None of the values below was calculated or measured; each is a machine-learned estimate of what the named method would yield. Some random noise has been added.

As for a film of Au(111) on A-type sesquioxide-type La2O3(0001) with 1.1e15 F atoms per square centimetre at the interface (remark: not checked against measurements), the relaxed interfacial work of separation with estimated r2SCAN comes out at 0.03 J/m2.
Question: For Cu at an interstitial site at the interface of amorphous Y0.8Sr0.2O1.4 on Si(001) (remark: an idealized interface; a learned potential made the glass), what is the dopant segregation energy in estimated r2SCAN? Answer: 0.1 eV.
For an interstitial Ni atom adjacent to P substituting for As in zinc-blende AlAs, estimated HSE06 gives the pair binding energy (energy of the isolated neutral defects minus that of the neutral pair) as 0.5 eV.
Result for the Al_Ge substitutional defect at the buried interface of Pd2Si-covered Ge(111) (remark: an idealized interface), estimated r2SCAN level, interface segregation energy (lowest-energy interface site minus semiconductor bulk site): -1.01 eV.
The table lists the estimated r2SCAN segregation energy (best interface site versus semiconductor bulk, negative values favour pile-up) for P occupying one Si site where HfGa3 meets Si(110) (remark: an idealized interface) as -1.27 eV.
In the estimated HSE06 description of the first-neighbour pair formed by Ni substituting for Si and the La-on-Si substitution in silicon, the neutral-pair binding energy (positive when the pair is more stable than its separate neutral parts) is 2.0 eV.
We consider O at a site normally held by Si next to interstitial Pd in Si, for which the estimated HSE06 pair binding strength (energy by which the neutral pair lies below its separate neutral constituents) is about 2.2 eV.
For the 1NN complex of the vanadium-on-Si substitution with an interstitial Nb atom in 4H-SiC, the binding energy (neutral pair relative to its separate neutral parts, positive if bound) at the estimated HSE06 level of theory is 2.14 eV.
Estimated HSE06 predicts the pair binding strength (energy by which the neutral pair lies below its separate neutral constituents) for a single W atom replacing Ge directly beside the W-on-Si substitution in SiGe to be 1.6 eV.
Method: estimated r2SCAN; property: relaxed separation work (lower of the values for leaving the impurity on the film or on the substrate); structure: a film of Bi(0001) on Ti-ended TiB2(0001) (aluminium diboride structure) with 1.3e15 atoms/cm² of S at the interface (remark: not checked against measurements); value: about 0.35 J/m2.
The value we adopt for the estimated HSE06 binding energy (energy released when two neutral defects form a neutral pair) of a defect pair in Ge with an interstitial Fe atom next to Y substituting for Ge is about 1.6 eV.
The binding energy (energy released when two neutral defects form a neutral pair) that estimated HSE06 assigns to one W atom in an interstitial position and Te on the O sublattice side by side in litharge-type SnO is -0.4 eV.
According to estimated r2SCAN, the film-substrate work of separation (including relaxation, with the impurity remaining on the surface where it is more stable) for Rh(001)/zircon-type ScPO4(100) with Cl at an areal density of 7.9 nm^-2 between film and substrate (remark: not checked against measurements) equals 0.02 J/m2.
Using estimated HSE06, we find that the pair binding strength (energy by which the neutral pair lies below its separate neutral constituents) for the first-neighbour pair formed by an extra Pd atom between lattice sites and B at a site normally held by W in WS2 (P63/mmc) is 2.06 eV.
The table lists the estimated r2SCAN segregation energy (negative when the best interface site is more stable than a site inside the semiconductor) for the N interstitial at the interface of Si(111) with an overlayer of YGa6 (remark: an idealized interface) as about -2.88 eV.
